Machine-learning estimates, not calculations

formula	symmetry	system	method	remark	result
β-Ga2O3	C2/m	C on O's site next to Fe on Ga's site	estimated HSE06	-	charge-neutral pair binding energy 0.02 eV
w-AlN	-	Cl on the N sublattice and La substituting for Al on neighbouring sites	ML-HSE06	-	energy released by the reaction Cl_N(0) + La_Al(0) → Cl_N–La_Al(0) 0.6 eV
germanium	-	vacancy-mediated Ag_Ge (V_Ge partner) in charge state 0	ML-predicted HSE06	-	migration barrier 0.93 eV
m-ZrO2	-	Ca substituting for Zr adjacent to the Sb-on-Zr substitution	estimated HSE06	-	energy gain upon Ca_Zr(-2) + Sb_Zr(+1) → Ca_Zr–Sb_Zr(-1) 0.58 eV
polar orthorhombic HfO2	-	nearest-neighbour pair of Sr at a site normally held by Hf and a single Mn interstitial	ML-estimated HSE06	-	complex binding energy for total charge -2 0.35 eV
antiferrodistortive SrTiO3	-	complex of Sn replacing a Ti atom and a Ta_Ti substitution	ML-HSE06	-	pair binding energy at total charge +1 -0.14 eV
bixbyite In2O3	Ia-3	substitutional Ca on the In site directly beside Li occupying one In site	surrogate HSE06	-	binding energy (positive if they attract) (Ca_In(0) + Li_In(+1) → Ca_In–Li_In(+1)) 1.4 eV
zinc-blende ZnSe	F-43m	substitutional Re on the Zn site as a nearest neighbour of Al substituting for Zn	surrogate HSE06	shallow levels aren't counted	transition level above valence band (+1/0) 2 eV
zinc-blende GaAs	-	1NN complex of the La_Ga substitutional defect with a single K atom replacing Ga	ML-HSE06	shallow levels aren't counted	position of the 0/-1 level above the VBM 0.55 eV
rhombohedral LiTaO3	-	Ru interstitial in charge state +2	surrogate r2SCAN	-	long-range migration barrier 2.61 eV
Al2O3	R-3c	Ru interstitial in the +4 charge state, corundum	estimated r2SCAN	-	diffusion barrier 4.78 eV
HfZrO4	Pc	Y on interstitial sites, q = +3, ordered ferroelectric	ML-predicted HSE06	-	migration barrier 2.37 eV
bulk 2H-WS2	-	first-neighbour pair formed by Ti occupying one W site and C at a site normally held by S	surrogate HSE06	shallow levels aren't counted	thermodynamic charge transition level (0/-1) from the valence band 0.26 eV
AlAs	-	diffusing Ta interstitials with charge -1, zinc-blende	ML-predicted HSE06	-	rate-limiting migration barrier 1.95 eV
zinc-blende GaSb	F-43m	Ga vacancy beside Ti replacing a Ga atom	estimated HSE06	shallow levels aren't counted	transition level for -1/-2 relative to the VBM 0.2 eV
cubic Y2O3	Ia-3	O_i defect next to Cd at a site normally held by Y	ML-estimated HSE06	-	Fermi-level-dependent binding energy at the conduction band's bottom -0.81 eV
rhombohedral LaAlO3	-	I atom occupying an O site paired with Na on the La site	ML-HSE06	-	binding energy for all-neutral constituents 6.58 eV
orthorhombic Si2N2O	-	Y-on-Si substitution adjacent to Cl at an interstitial site	ML-HSE06	-	binding energy when E_F lies at the valence band's top 0.68 eV
β-Si3N4	-	V_N-V_Si complex	estimated HSE06	shallow levels aren't counted	ε(+2/+1) referenced to the valence band edge 0.53 eV
3C-SiC	-	K on the C site next to O replacing a C atom	ML-HSE06	-	binding energy for K_C(-1) + O_C(0) → K_C–O_C(-1) 2.49 eV
MgO	Fm-3m	N_i carrying total charge +3, rock-salt	ML-estimated r2SCAN	-	diffusion barrier 1.33 eV
α-quartz SiO2	-	Si atom occupying an O site next to a vacancy on the Si site	ML-predicted HSE06	-	complex binding energy for total charge -3 5.93 eV
Sc2O3	Ia-3	Fe migration by the vacancy mechanism, bixbyite, on Sc's site, paired with a vacancy of Sc, charge +2	estimated r2SCAN	-	kinetic barrier to long-range diffusion 2.81 eV
fluorite CeO2	-	Ta at a site normally held by Ce and Ga occupying one O site on neighbouring sites	ML-predicted HSE06	shallow levels aren't counted	transition level above valence band (-1/-2) 3.47 eV